Estimates for ideal, clean interfaces

compound & method & remark & work of separation W$_{sep}$ [J m⁻²] \\
\hline
NbIr$_{3}$(100) (Pm$\bar{3}$m)/lanthanum nitride (100) (Fm$\bar{3}$m) stack & ML-predicted r²SCAN+rVV10 & this method failed a lab check: work of separation & 3.83 \\
P-6m2 WC(10-11) on Fm-3m PrH2(111) & ML-predicted r²SCAN+rVV10 & - & 2.68 \\
P63/mmc Ti(0001) on Fm-3m LaP(100) & ML-predicted r²SCAN+rVV10 & this method failed a lab check: work of separation & 2.43 \\
MgAu(110) (Pm$\bar{3}$m)/cadmium selenide (10$\bar{1}$0) (P6$_{3}$mc) stack & ML-predicted r²SCAN+rVV10 & this method failed a lab check: work of separation & 0.86 \\
Ti$_{6}$O(10$\bar{1}$0) (P$\bar{3}$1c)/iron palladium (101) (P4/mmm) stack & ML-predicted r²SCAN+rVV10 & - & 4.06 \\
zinc gallium telluride (100) (I$\bar{4}$)/lead zirconate (001) (Pbam) stack & ML-predicted r²SCAN+rVV10 & - & 0.38 \\
Cmce BaB2Se6(001) on Pm-3m PbTiO3(110) & ML-predicted r²SCAN+rVV10 & - & 0.5 \\
Pm-3m Ni3Si(100) on P63/mmc V2AlC(0001) & ML-predicted r²SCAN+rVV10 & - & 5.95 \\